Learned estimates of DFT results (not simulated directly):

- Rb2GeSn3O9 (P63/m): ML-r2SCAN bulk modulus B 102 GPa
- LaY2InP4 (P1, #1): ML-HSE06 estimated bandgap energy 0.52 eV